Surrogate-model predictions

- monoclinic HfO2 (P21/c), nearest-neighbour configuration of substitutional Lu on the Hf site and the V_Hf defect: surrogate HSE06 (remark: shallow levels aren't counted) -3/-5 level relative to the VBM 2.39 eV
- 4H-SiC (P63mc), Mg on C's site next to interstitial H: ML-estimated HSE06 (remark: shallow levels aren't counted) transition level above valence band (+2/+1) 0.39 eV